# Predictions of a model fitted to DFT for known or invented materials

With an ML model of a dielectric-dependent hybrid with spin–orbit coupling, we obtain for the Ca0.5Pb0.5SnO3/PbTiO3 heterojunction on a (001) NdScO3 substrate (remark: this method failed a lab check) a band offset VBM(Ca0.5Pb0.5SnO3) − VBM(PbTiO3) of -0.5 eV.
Calculations on Ba2GdGaS5 [P-1, triclinic] with ML-r²SCAN yield a modulus of rigidity of 24 GPa.
Calculations on GaN with an amorphous Si0.8Sr0.2O1.8 overlayer with ML-r2SCAN with hybrid band edges (remark: a learned potential made the glass; this method failed a lab check) yield a conduction band offset (Si0.8Sr0.2O1.8 minus GaN) of 3.4 eV.
Calculations on ZnTe2O5 [P2_1/c, monoclinic] with ML-r²SCAN yield a r2SCAN high-frequency relative permittivity of 4.2.
Calculations on V2Bi12Te2WO32 [Cmm2] with ML-HSE yield a high-frequency dielectric constant ε_∞ of 5.3.
With ML-r2SCAN+rVV10, we obtain for F-43m AlP(110) on F-43m AlSb(100) (remark: this method failed a lab check) a work per unit area to separate the interface into two free surfaces of 0.9 J/m2.
With ML-r²SCAN, we obtain for KCdBO3 [C2/m, monoclinic] a m_e* of 0.5 m_0.
Calculations on the interface between TiGe2 and AlGaN2 (10-10) with ML-r²SCAN yield an interfacial energy per unit area (γ_int) of 1.0 J/m2.